Machine-learning estimates, not calculations

polar orthorhombic HfO2 [Pca21], single Mg atom replacing Hf and a single K interstitial side by side / estimated HSE06 / complex binding energy, Mg_Hf(-2) + K_i(-1) → Mg_Hf–K_i(-3): 0.31 eV